Crystal	Symmetry	System	Theory	Defect formation energy E_form of a closely spaced antisite pair [eV]
AsIrS	P213	Ir/As site exchange, charge: 0	ML-r2SCAN	4.81